Approximate values from a learned model for real and hypothetical materials

CsFO$_{5}$SeZr (space group Ima2) by ML-r2SCAN meta-GGA -> hole mass 3.6 m_e
yttrium gold tin sulfide YAuSnS$_{3}$ (space group Pnma) by ML-r2SCAN meta-GGA -> hole mass 0.52 m_e